Compound & Symmetry & Case & Method & Remark & Result \\
\hline
orthorhombic Mg2(BS3)F & Pnma & V_F center & ML-DD-RSH-CAM & further charges may be stable & (0/−1) acceptor level above the valence band 4.28 eV \\
cubic Ti4Mn6CoRh2 & Pm-3m & - & ML-vdW-DF-cx & - & formation energy from the elements -0.26 eV/atom \\
glassy Si–B–H (21 at.% Si, 43 at.% B and 36 at.% H, density 1.830 g/cm³) & - & - & ML-r2SCAN+rVV10 & a learned potential made the glass & formation energy per atom (E_form) 0.10 eV/atom \\
tetragonal CaNiGeN & P4/nmm & - & ML-r2SCAN meta-GGA & - & formation energy from the elements -0.73 eV/atom \\
Cr (110) deposited on TiO2-terminated cubic perovskite-type SrTiO3 (001) & - & - & ML-r2SCAN+rVV10 with HSE06 band edges & - & Schottky barrier to the conduction band 0.00 eV \\
monoclinic CaMnGe2O7 & C2 & - & ML-r2SCAN+U & - & electron effective mass 2.01 m_0 \\
rhombohedral Y5CuIn3 & R3 & (0001)-oriented surface & ML-r2SCAN meta-GGA & - & electron work function 3.05 eV \\
RaCaAg2Te2F2 & P4mm & F vacancy & ML-DD-RSH-CAM & further charges may be stable & (0/−1) acceptor level above the valence band 2.67 eV \\
rhombohedral Ca3Ni2Be7 & R-3m & - & ML-r2SCAN meta-GGA & - & plasma energy ħω_p 4.10 eV \\
amorphous W68Cu25Hf7 & - & - & ML-r2SCAN meta-GGA & a learned potential made the glass & dens. 16.28 g/cc \\
Ni (001) deposited on orthorhombic perovskite-type LaScO3 (001) & - & - & ML-r2SCAN+rVV10 with HSE06 band edges & - & Schottky barrier to the conduction band 2.32 eV \\
monoclinic Ba5SrPt3 & P2/m & (001)-oriented surface & ML-r2SCAN meta-GGA & - & E_ads(H) from r2SCAN -0.57 eV \\
SrGeO3/Pb0.5Ca0.5SnO3 heterojunction on SrTiO3(001) & - & - & an ML model of a dielectric-dependent hybrid with spin–orbit coupling & this method failed a lab check & CBO (second layer − the first layer) 2.03 eV \\
rhombohedral YPtRh2 & R-3m & - & ML-r2SCAN meta-GGA & - & formation energy from the elements -0.77 eV/atom \\
Co3Mo10 & P63/mmc & neutral Co vacancy, Co-rich & ML-r2SCAN meta-GGA & - & formation energy 2.20 eV \\
tetragonal copper tungsten sulfide (Cu2WS4) & I-42m & - & ML-HSE06+D3 & - & estimated band gap 2.32 eV \\